Within ML-r2SCAN+rVV10 with HSE06 band edges, 1L-arsenene/Ta(111) (remark: this method failed a lab check) is found to have an n-type Schottky barrier height of 1.31 eV.